Surrogate-model predictions for materials that may not exist (not simulated directly):

According to ML-DFT (r2SCAN), Mg₂AlTaO₆ [P2₁/c] (absolute temperature 300 K) has a lattice contribution to thermal conductivity in the isotopically pure limit of 5.9 W/(m·K). At the ML-DFT (r2SCAN) level, Gd3GaO6 [R-3] (temperature: 300) shows an average LTC at room temperature excluding isotope scattering, from r2SCAN Boltzmann transport calculations of 7.0 W/(m·K). At the ML-DFT (r2SCAN) level, AgAlS₂ [I-42d] shows an average LTC at room temperature excluding isotope scattering, from r2SCAN Boltzmann transport calculations of 1.11 W/(m·K). At the ML-DFT (r2SCAN) level, Am2Nb2SO7 [P-421m] shows an average LTC at room temperature excluding isotope scattering, from r2SCAN Boltzmann transport calculations of 2.18 W/(m·K). According to ML-r²SCAN+rVV10, KAg₃Sn₄Ge₃Si₃As₁₂ [R3] (temperature: 300) has an average LTC at room temperature excluding isotope scattering, from r2SCAN Boltzmann transport calculations of 0.81 W/(m·K). According to ML-r²SCAN+U, MnGeSeO6 [P312] (at 300 K) has a lattice contribution to thermal conductivity in the isotopically pure limit of 12.3 W/(m·K). According to ML-r²SCAN+U, BaNiCl₅ [Immm] (absolute temperature 300 K) has a lattice contribution to thermal conductivity in the isotopically pure limit of 0.97 W/(m·K). At the ML-r²SCAN+U level, Sr2NiUO6 [R-3m] (at 300 K) shows a lattice contribution to thermal conductivity in the isotopically pure limit of 2.16 W/(m·K). At the ML-DFT (r2SCAN) level, Cs₄Hg₃Zn₃Sn₂S₁₂ [C2/c] (temperature: 300) shows an average LTC at room temperature excluding isotope scattering, from r2SCAN Boltzmann transport calculations of 0.40 W/(m·K). According to ML-DFT (r2SCAN), double perovskite Sr₂MgMoO₆ [P2₁/c] has an average LTC at room temperature excluding isotope scattering, from r2SCAN Boltzmann transport calculations of 2.79 W/(m·K). At the ML-r²SCAN+U level, Mn₄CuNi₃Te₅O₁₆ [P2₁] (absolute temperature 300 K) shows a lattice contribution to thermal conductivity in the isotopically pure limit of 2.37 W/(m·K). At the ML-DFT (r2SCAN) level, Nb₂HgGe₇N₁₆O₃ [P-1] (temperature: 300) shows an average LTC at room temperature excluding isotope scattering, from r2SCAN Boltzmann transport calculations of 9.3 W/(m·K).